Machine-learning estimates, not calculations

tetragonal Ta2B(101)/fcc Pt(110) interface by estimated r2SCAN+rVV10 -> work of interfacial separation 7.06 J/m^2
Fd-3m YRh2(100) on Fd-3m SrPd2(100) by estimated r2SCAN+rVV10 -> work of interfacial separation 3.6 J/m^2
cubic ScAuSn(100)/cubic NaBr(100) interface by estimated r2SCAN+rVV10 -> work of interfacial separation 0.41 J/m^2
cubic ZrC(100)/hexagonal Ti3Se4(10-10) interface by estimated r2SCAN+rVV10 -> work of interfacial separation 1.52 J/m^2
Fd-3m LiZn(111) on P63/mmc VP(10-10) by estimated r2SCAN+rVV10 -> work of interfacial separation 1.57 J/m^2
P63/m AcCl3(10-10) on P4/nmm BaHCl(001) by estimated r2SCAN+rVV10 -> work of interfacial separation 0.27 J/m^2
hexagonal WN(0001)/orthorhombic LaRh(010) interface by estimated r2SCAN+rVV10 -> work of interfacial separation 3.86 J/m^2
rhombohedral Bi3Se4(0001)/antiperovskite Na3OCl(100) interface by estimated r2SCAN+rVV10 (remark: this method failed a lab check: work of separation) -> work of interfacial separation 0.36 J/m^2
orthorhombic PtSi(011)/tetragonal La2Pd2O5(100) interface by estimated r2SCAN+rVV10 (remark: this method failed a lab check: work of separation) -> work of interfacial separation 2.04 J/m^2
β′-NbRu(101)/β-Mo2N(001) interface by estimated r2SCAN+rVV10 -> work of interfacial separation 4.43 J/m^2
Pm-3m Sc3InN(110) on F-43m TmNiSb(110) by estimated r2SCAN+rVV10 (remark: this method failed a lab check: work of separation) -> work of interfacial separation 2.48 J/m^2
Fd-3m ZnGa2O4(111) on P-3m1 Ba3MgNb2O9(0001) by estimated r2SCAN+rVV10 -> work of interfacial separation 3.28 J/m^2